{"formula": "Sc4Pd2AgAu", "sg": "Cmce", "xc": "ML-r2SCAN meta-GGA", "estimated band gap [eV]": 0.00}
{"formula": "Na2KFeCl6", "sg": "Fm-3m", "xc": "ML-r2SCAN+rVV10", "estimated band gap [eV]": 1.72}
{"formula": "TiNbSe", "sg": "P4/nmm", "xc": "ML-r2SCAN+rVV10", "estimated band gap [eV]": 0.00}
{"formula": "Ba2Pt2Sb", "sg": "C2/c", "xc": "ML-r2SCAN+rVV10", "estimated band gap [eV]": 0.00}
{"formula": "ordered Mg0.75Hg0.25Sc2Se4", "sg": "P-4m2", "xc": "ML-r2SCAN+rVV10", "estimated band gap [eV]": 1.11}
{"formula": "Y2Ta3Bi6Br3O24", "sg": "P-6m2", "xc": "ML-r2SCAN+rVV10", "estimated band gap [eV]": 1.37}
{"formula": "Sb2Cu3", "sg": "I4/mmm", "xc": "ML-r2SCAN+rVV10", "estimated band gap [eV]": 0.00}
{"formula": "Ba2Cr2CuHgS7", "sg": "Pnma", "xc": "ML-r2SCAN meta-GGA", "estimated band gap [eV]": 0.43}